Q: What does ML-r2SCAN give for the V_Al^{0} defect in Al2ZnTi3O in Fd-3m (Al-rich)?
A: The unrelaxed formation energy is 2.76 eV.

Q: What does ML-r2SCAN+U shifted to the HSE06 gap give for BiMo(PO4)2 in P-3m1?
A: The efficiency of an ideal solar cell 0.5 μm thick by direct absorption is 1.3 %.